Surrogate-model predictions

| Formula | Theory | Remark | Result |
|---|---|---|---|
| Pm-3m LaPb3(100)/P4/mmm TiAlN2(001) [rock salt (100)] | ML-r2SCAN+rVV10 | - | work of separation per unit area 1.35 J m⁻² |
| P-3m1 SiTe2(01-11)/Pmmn TaNi3(010) | ML-r2SCAN+rVV10 | - | work of separation per unit area 3.5 J m⁻² |
| Cmcm BaPd(010) on C2/m NbTe2(20-1) | ML-r2SCAN+rVV10 | - | work of separation per unit area 1.1 J m⁻² |
| P63/mmc AuSn(10-10) on Pm-3m PbTiO3(100) | ML-r2SCAN+rVV10 | this method failed a lab check: work of separation | work of separation per unit area 0.66 J m⁻² |
| P63mc CdBr2(0001) on P42/nmc HfO2(101) | ML-r2SCAN+rVV10 | - | work of separation per unit area 0.25 J m⁻² |
| WB(110)/V(110) interface | ML-r2SCAN+rVV10 | this method has passed no lab check, and failed one on pairs that react | interface separation energy 5.35 J m⁻² |
| P63/mmc Ta2AlC(0001)/C2/m Ga4GeO8(20-1) | ML-r2SCAN+rVV10 | this method failed a lab check: work of separation | work of separation per unit area 2.75 J m⁻² |
| TaN-terminated tungsten carbide-type TaN(10−11)/Os(0001) interface | ML-r2SCAN+rVV10 | this method has passed no lab check, and failed one on pairs that react | interface separation energy 4.06 J m⁻² |
| P-6m2 LiPd(10-10)/Fm-3m CsF(100) | ML-r2SCAN+rVV10 | this method failed a lab check: work of separation | work of separation per unit area 0.71 J m⁻² |
| Pm-3m TbMg(111)/P-31m Ta2N(11-2-1) | ML-r2SCAN+rVV10 | - | work of separation per unit area 2.87 J m⁻² |
| Pnma HfSi(210)/I41md TaP(001) | ML-r2SCAN+rVV10 | - | work of separation per unit area 3.94 J m⁻² |
| Pmc21 ScAlN2(110) [wurtzite (10-10)] on P3121 GaPO4(10-12) | ML-r2SCAN+rVV10 | - | work of separation per unit area 2.06 J m⁻² |
| MoN-terminated MoN(11−20)/Hf(0001) interface | ML-r2SCAN+rVV10 | this method has passed no lab check, and failed one on pairs that react | interface separation energy 4.67 J m⁻² |
| TiSi(110)/Mg(0001) interface | ML-r2SCAN+rVV10 | this method has passed no lab check, and failed one on pairs that react | interface separation energy 1.55 J m⁻² |
| Fm-3m Ag(111) on P63/mcm Mn5Ge3(10-10) | ML-r2SCAN+rVV10 | - | work of separation per unit area 1.91 J m⁻² |
| I4/mmm Hf3Te2(001)/I-42m Zr3GeO8(101) | ML-r2SCAN+rVV10 | this method failed a lab check: work of separation | work of separation per unit area 0.42 J m⁻² |
| P63/mmc Nd(0001)/P63/mmc WS2(0001) | ML-r2SCAN+rVV10 | this method failed a lab check: work of separation | work of separation per unit area 1.12 J m⁻² |
| Sc(0001) on Y2Si2O7(111) (thortveitite structure) | ML-r2SCAN+rVV10 | this method failed a lab check: a work of adhesion's change between two substrates | interface separation energy 1.7 J m⁻² |
| Fm-3m SnF3(110) on P6222 CrSi2(10-10) | ML-r2SCAN+rVV10 | - | work of separation per unit area 2.22 J m⁻² |
| R-3m Tl2O(0001)/Fm-3m MgO(100) | ML-r2SCAN+rVV10 | - | work of separation per unit area 0.49 J m⁻² |
| Fm-3m CdF2(111)/P-3m1 Ba5Nb4O15(0001) | ML-r2SCAN+rVV10 | - | work of separation per unit area 0.56 J m⁻² |
| P4/nmm BaHfN2(001)/R-3m KYS2(10-14) | ML-r2SCAN+rVV10 | - | work of separation per unit area 1.13 J m⁻² |
| R-3m KLaTe2(01-12)/R-3m RbHoSe2(10-14) | ML-r2SCAN+rVV10 | - | work of separation per unit area 0.39 J m⁻² |
| Pm-3m HoRh(100)/Fddd TiSi2(111) | ML-r2SCAN+rVV10 | - | work of separation per unit area 4.2 J m⁻² |